1. hexagonal NbAlTeSeO (P-6m2), (0001) face: ML-DFT (r2SCAN) surface formation energy 0.06 J/m²